Machine-learning estimates, not calculations

1. Zn(0001)/SrF2(110): ML-predicted r²SCAN+rVV10 (remark: this method failed a lab check: a work of adhesion's change between two substrates) work of separation 0.37 J/m²
2. BaBr2(100)/TbN(100): ML-predicted r²SCAN+rVV10 work of separation 0.4 J/m²
3. Nb3Te(110)/RbSmS2(10-14): ML-predicted r²SCAN+rVV10 (remark: this method failed a lab check: work of separation) work of separation 1.75 J/m²
4. CuAu(110)/ZrGeO4(112): ML-predicted r²SCAN+rVV10 (remark: this method failed a lab check: work of separation) work of separation 1.31 J/m²
5. BaZnO2(01-12)/SrN6(001): ML-predicted r²SCAN+rVV10 work of separation 0.71 J/m²
6. Fd-3m NdMg2(111) on Fd-3m Ge(111): ML-predicted r²SCAN+rVV10 (remark: this method failed a lab check: work of separation) work of separation 2.39 J/m²
7. ZrGe(001)/FeCo(110): ML-predicted r²SCAN+rVV10 work of separation 3.13 J/m²
8. P6/mmm AlB2(0001) on Pm-3m SrTiO3(110): ML-predicted r²SCAN+rVV10 (remark: this method failed a lab check: work of separation) work of separation 1.64 J/m²